Estimated by a model fitted to DFT

Crystal, Symmetry, Case, Theory, Remark, Result
monoclinic ZrO2, -, single Si atom replacing O with interstitial K as its nearest neighbour, surrogate HSE06, -, binding energy (positive if they attract) (Si_O(+2) + K_i(+1) → Si_O–K_i(+3)) 0.07 eV
β-Si3N4, P63/m, complex of Be on the Si sublattice and Zn on the Si sublattice at nearest-neighbour separation, estimated HSE06, shallow levels aren't counted, transition level below conduction band (-3/-4) 2.83 eV
c-Si, -, extra F atom between lattice sites and Sr on the Si sublattice side by side, ML-HSE06, shallow levels aren't counted, +2/+1 level below the conduction band minimum 1.09 eV
4H-SiC, -, Cl on Si's site next to Ti on Si's site, surrogate HSE06, -, equilibrium binding energy at the valence band's top 0.13 eV
baddeleyite-type HfO2, -, In_Hf-O_i complex, estimated HSE06, -, pair binding energy for a Fermi level at the host's own trapped hole's level 0.45 eV
α-quartz SiO2, -, 1NN complex of Zn occupying one Si site with the C-on-O substitution, ML-HSE06, -, complex binding energy for total charge +2 7.49 eV
h-BN, P63/mmc, nearest-neighbour pair of a single Sb atom replacing B and an extra Cr atom between lattice sites, estimated HSE06, shallow levels aren't counted, transition level above valence band (+4/+3) 0.58 eV
ZnSe, F-43m, "+1 state of diffusing I interstitials, zinc-blende", surrogate r2SCAN, -, long-range migration barrier 0.78 eV
wurtzite GaN, P63mc, Zn occupying one Ga site paired with substitutional Cl on the N site at nearest-neighbour distance, ML-HSE06, -, neutral binding energy 4.11 eV
AlN, -, "Ti(i) [+1], wurtzite", ML-estimated r2SCAN, -, migration barrier 2.12 eV
zinc-blende GaAs, -, Na_Ga-Ti_Ga complex, ML-predicted HSE06, shallow levels aren't counted, -1/-2 ionization level above the VBM 1.31 eV
α-Al2O3, -, interstitial Ni atom immediately neighbouring Sn at a site normally held by Al, estimated HSE06, -, energy gain upon Sn_Al(+1) + Ni_i(0) → Sn_Al–Ni_i(+1) 0.61 eV